Surrogate-model predictions

Compound; Symmetry; System; Theory; Result
alpha-quartz SiO2; P3221; Sr_Si substitutional defect as a nearest neighbour of a single S atom replacing O; ML-HSE06; binding energy, neutral complex from neutral partners 3.63 eV
ZnTe; F-43m; interstitial La atoms [+3], zinc-blende; ML-r2SCAN; energy barrier for diffusion (excluding formation) 1.24 eV
diamond cubic Si; Fd-3m; Ga atom occupying a Si site paired with a N_i interstitial; estimated HSE06; defect-pair binding energy for Ga_Si(-1) + N_i(+1) → Ga_Si–N_i(0) 0.93 eV
InGaZnO4; P2/m; complex of a Ti atom occupying a Zn site and W replacing an In atom, an ordered alloy; estimated HSE06; neutral complex dissociation energy -0.41 eV
tetragonal SrTiO3; I4/mcm; Be on Sr's site next to Y on Ti's site; ML-predicted HSE06; pair binding energy (Be_Sr(+1) + Y_Ti(-1) → Be_Sr–Y_Ti(0)) 0.43 eV
bulk 2H-MoS2; -; substitutional Al on the Mo site paired with Re occupying one Mo site at nearest-neighbour distance; ML-HSE06; binding energy with pair and constituents neutral 1.37 eV
ZrO2; P21/c; lutetium migration by the interstitial mechanism, monoclinic, charge +3; surrogate r2SCAN; activation energy for migration 2.2 eV
wurtzite GaN; -; one Fe atom in place of a host Ga atom directly beside La at a site normally held by Ga; ML-estimated HSE06; binding energy (positive if they attract) (Fe_Ga(-1) + La_Ga(0) → Fe_Ga–La_Ga(-1)) 0.18 eV